Estimated by a model fitted to DFT

Task: estimate the surrogate r2SCAN result for W in interstitial configuration [+4] in zinc-blende GaP.
Answer: migration energy 2.07 eV